Machine-learning estimates, not calculations

compound & symmetry & case & theory & remark & thermodynamic +1/0 level above the valence band [eV] \\
\hline
quartz (SiO2) & P3221 & Ba replacing a Si atom paired with a Li_i interstitial & surrogate HSE06 & shallow levels aren't counted & 1.67 \\